Predictions of a model fitted to DFT.

With ML-DFT (r2SCAN), we obtain for the (Ni_Sn + Sn_Ni) defect complex in SnNiP (P-62m, No. 189) (charge: 0) a ΔE for site exchange of a nearby atom pair of 1.9 eV.

Calculations on LaTm3In4O12 (P2/m) with ML-hybrid DFT (HSE06) yield an optical permittivity ε_opt of 4.0.

With ML-DFT (r2SCAN), we obtain for CsRb2SiF7 (P4/mbm, No. 127) (remark: without LO-TO splitting) a top zone-centre optical mode of 743 1/cm.

Calculations on Sc3AlC (Pm-3m, No. 221) with ML-r²SCAN, quasi-harmonic to first order yield a r2SCAN-calculated average linear thermal expansivity at T = 300 K of 7 ×10⁻⁶ K⁻¹.

Calculations on trigonal CaMg2Bi2(0001) covered by cubic Ba2MgWO6(100) with ML-r²SCAN+rVV10 (remark: this method failed a lab check) yield a W_sep of 1.3 J m-2.

Calculations on the interface of CdS with Cd0.25Mg0.75Se0.625Te0.375, pseudomorphic on InP(001) with ML-HSE06 + SOC (remark: this method failed a lab check) yield a VBO (first layer − the second layer) of -0.8 eV.

With ML-DFT (r2SCAN), we obtain for the (1 1 0) facet of K5Pb24 (I-43m, No. 217) a Cl adsorption energy (r2SCAN) of -1.5 eV.

Calculations on HfSc4N4 (I4/m) with ML-hybrid DFT (HSE06) yield an estimated VBM–CBM gap of 0.0 eV.

Calculations on face-centered cubic Al(100) on α-Li2O(111) with ML-r²SCAN+rVV10 with HSE06 band edges (remark: this method failed a lab check) yield an E_c − E_F at the interface of 4.4 eV.

Calculations on the B interstitial (B_i) in Cu2FeSnSe2S2 (C2, No. 5) with an ML model of the study of a defect (r²SCAN, against HSE06's band edges) (remark: further charges may be stable) yield a defect formation energy E_f (E_F at midgap, most favorable chemical potentials) of 3.0 eV.

Calculations on a Cs vacancy (V_Cs) in CsNaInSb5 (Cc, No. 9) (growth conditions giving the lowest defect formation energy) with ML-r²SCAN with HSE06 band edges (remark: further charges may be stable) yield a defect formation energy at mid-gap of 0.7 eV.

With ML-r²SCAN+rVV10 with HSE06 band edges, we obtain for tetragonal ZrSiS(001) on SiO2(100) (I-42d), lattice match 2 (remark: this method failed a lab check) an E_c − E_F at the interface of 2.8 eV.

Calculations on the (0 1 0) facet of La5IrAu2N (Cmc2_1, No. 36) with ML-DFT (r2SCAN) yield a surface energy σ of 0.7 J m-2.

Calculations on Ca2Al2In6Fe2P8N3 (Cm, No. 8) with ML-r²SCAN+rVV10 yield an E_form of -0.5 eV atom⁻¹.

Calculations on BiAu3O6 (C2/m, No. 12) with ML-DFT (r2SCAN) yield a m_e* of 0.9 m0.

Calculations on Rb2Sb3 (Fmmm, No. 69) with ML-r²SCAN and r²SCAN+rVV10 yield an optical permittivity ε_opt of 7.4.